# A fitted model's guesses for known or invented materials (not first-principles results)

Q: What does an ML model of a learned potential give for amorphous Al2O3–MgO–SiO2 (29 mol% Al2O3, 42.6 mol% MgO, 28.4 mol% SiO2)?
A: The density is 2.74 g/cm³.

Task: estimate the ML-r²SCAN+rVV10 with HSE06 band edges result for interstitial Li in BiI3 (R-3) (remark: further charges may be stable).
Answer: (0/+1) defect level above the top of the valence band 2.55 eV